ML estimates for materials that may not exist:

We ran ML-r2SCAN+rVV10 on Y$_2$InGa$_4$CuS$_{11}$ (P$\bar{3}$) (remark: without LO-TO splitting) and found that its highest-frequency Γ mode without LO–TO splitting is 407 cm⁻¹.

When MnSbSi$_2$ (P4/mmm) is calculated with ML-DFT-r2SCAN (remark: without LO-TO splitting), the highest-frequency Γ mode without LO–TO splitting is 347 cm⁻¹.

When Cs$_2$MgSnTe$_2$S$_2$ (Fmm2) is calculated with ML-r2SCAN+rVV10 (remark: without LO-TO splitting), the highest-frequency Γ mode without LO–TO splitting is 354 cm⁻¹.

We ran ML-DFT-r2SCAN on Ca$_2$YNbO$_6$ (C2/m) (remark: without LO-TO splitting) and found that its highest-frequency Γ mode without LO–TO splitting is 782 cm⁻¹.

When Cs2NdScS4 (P2/c) is calculated with ML-r2SCAN+rVV10 (remark: without LO-TO splitting), the highest-frequency Γ mode without LO–TO splitting is 316 cm⁻¹.

We ran ML-r2SCAN+rVV10 on AuSbS$_2$ (C2/c) (remark: without LO-TO splitting) and found that its highest-frequency Γ mode without LO–TO splitting is 368 cm⁻¹.

We ran ML-DFT-r2SCAN on SnCo$_3$Al$_4$ (P4/mmm) (remark: without LO-TO splitting) and found that its highest-frequency Γ mode without LO–TO splitting is 389 cm⁻¹.

When LiMgAlF$_6$ (P321) is calculated with ML-DFT-r2SCAN (remark: without LO-TO splitting), the highest-frequency Γ mode without LO–TO splitting is 660 cm⁻¹.

When Ge$_5$RhO$_6$F$_9$ (Fmm2) is calculated with ML-DFT-r2SCAN (remark: without LO-TO splitting), the highest-frequency Γ mode without LO–TO splitting is 904 cm⁻¹.

When Sr$_2$V$_4$Te$_9$RuO$_5$ (P4/n) is calculated with ML-r2SCAN+U (remark: without LO-TO splitting), the highest-frequency Γ mode without LO–TO splitting is 756 cm⁻¹.

We ran ML-DFT-r2SCAN on strontium gallate (Cmcm) (remark: without LO-TO splitting) and found that its highest-frequency Γ mode without LO–TO splitting is 702 cm⁻¹.

We ran ML-r2SCAN+rVV10 on PtTiS$_4$ (P$\bar{3}$m1) (remark: without LO-TO splitting) and found that its highest-frequency Γ mode without LO–TO splitting is 386 cm⁻¹.

When Zn$_3$RuO$_5$ (P6$_3$/mmc) is calculated with ML-DFT-r2SCAN (remark: without LO-TO splitting), the highest-frequency Γ mode without LO–TO splitting is 696 cm⁻¹.

We ran ML-DFT-r2SCAN on Cd$_3$Cu$_6$Ge$_5$Se$_4$S$_{12}$ (Fmm2) (remark: without LO-TO splitting) and found that its highest-frequency Γ mode without LO–TO splitting is 383 cm⁻¹.

We ran ML-DFT-r2SCAN on Y12Bi3NbO28 (C2/m) (remark: without LO-TO splitting) and found that its highest-frequency Γ mode without LO–TO splitting is 706 cm⁻¹.

We ran ML-r2SCAN+rVV10 on KBa$_2$AlSiTe$_7$ (Pm) (remark: without LO-TO splitting) and found that its highest-frequency Γ mode without LO–TO splitting is 418 cm⁻¹.

We ran ML-DFT-r2SCAN on Ba$_4$Mg$_2$Zn$_4$CuHg$_2$O$_{13}$ (P4/mmm) (remark: without LO-TO splitting) and found that its highest-frequency Γ mode without LO–TO splitting is 723 cm⁻¹.

When P2O5 (Pca21) is calculated with ML-r2SCAN+rVV10 (remark: without LO-TO splitting), the highest-frequency Γ mode without LO–TO splitting is 1410 cm⁻¹.

When TiGe (Cmcm) is calculated with ML-DFT-r2SCAN (remark: without LO-TO splitting), the highest-frequency Γ mode without LO–TO splitting is 309 cm⁻¹.

We ran ML-r2SCANh on Ra3SeO6 (R-3) (remark: without LO-TO splitting) and found that its highest-frequency Γ mode without LO–TO splitting is 698 cm⁻¹.

When Ag6ZrWSe8 (F-43m) is calculated with ML-DFT-r2SCAN (remark: without LO-TO splitting), the highest-frequency Γ mode without LO–TO splitting is 280 cm⁻¹.

When Mg2V2C2Cl7O7 (Immm) is calculated with ML-r2SCAN+U (remark: without LO-TO splitting), the highest-frequency Γ mode without LO–TO splitting is 1885 cm⁻¹.

When BaY$_2$Cd$_{16}$Te$_{14}$Se$_6$ (Cmc2$_1$) is calculated with ML-r2SCAN+rVV10 (remark: without LO-TO splitting), the highest-frequency Γ mode without LO–TO splitting is 214 cm⁻¹.

When NaSr$_3$Cd$_2$IO$_9$ (P2$_1$/c) is calculated with ML-DFT-r2SCAN (remark: without LO-TO splitting), the highest-frequency Γ mode without LO–TO splitting is 688 cm⁻¹.